Surrogate-model predictions

Within ML-predicted r²SCAN+rVV10, P42/mnm RuO2(100) on Cmcm V2B3(010) is found to have a work of separation W_sep of 5.11 J/m^2.

P63/mmc Mo2GaC(0001) on P-4m2 Ga2AsP(100) [zincblende (110)] was studied in ML-predicted r²SCAN+rVV10 (remark: this method failed a lab check: work of separation), where its work of separation W_sep equals 3.26 J/m^2.

fcc Al(110) grown on orthorhombic HfTe5(010) was studied in ML-predicted r²SCAN+rVV10, where its work of separation W_sep equals 0.49 J/m^2.

Within ML-predicted r²SCAN+rVV10, P63/mmc Mg(0001) on P63mc CdS(0001)A (remark: this method failed a lab check: work of separation) is found to have a work of separation W_sep of 1.27 J/m^2.

C40 NbGe2(10-10) grown on cubic Rb2SnCl6(100) was studied in ML-predicted r²SCAN+rVV10 (remark: this method failed a lab check: work of separation), where its work of separation W_sep equals 0.45 J/m^2.

Within ML-predicted r²SCAN+rVV10, hexagonal WC(10-11) grown on orthorhombic Sr2Sn(001) (remark: this method failed a lab check: work of separation) is found to have a work of separation W_sep of 1.8 J/m^2.

hexagonal Nb3Te4(10-10) grown on orthorhombic Y3TaO7(100) was studied in ML-predicted r²SCAN+rVV10 (remark: this method failed a lab check: work of separation), where its work of separation W_sep equals 1.26 J/m^2.

C15 YRh2(110) grown on tetragonal AgInSe2(110) was studied in ML-predicted r²SCAN+rVV10 (remark: this method failed a lab check: work of separation), where its work of separation W_sep equals 2.15 J/m^2.

Within ML-predicted r²SCAN+rVV10, rock-salt MgO(100) grown on rhombohedral CuFeO2(01-12) is found to have a work of separation W_sep of 1.73 J/m^2.

I4/mmm TiAl3(001) on C2/m Ni3Sn4(001) was studied in ML-predicted r²SCAN+rVV10, where its work of separation W_sep equals 2.8 J/m^2.

Within ML-predicted r²SCAN+rVV10, Cu3Au-type PaIr3(100) grown on cubic InP(110) (remark: this method failed a lab check: work of separation) is found to have a work of separation W_sep of 3.38 J/m^2.

tetragonal TaO2(101) grown on orthorhombic FeP2(001) was studied in ML-predicted r²SCAN+rVV10 (remark: this method failed a lab check: work of separation), where its work of separation W_sep equals 2.76 J/m^2.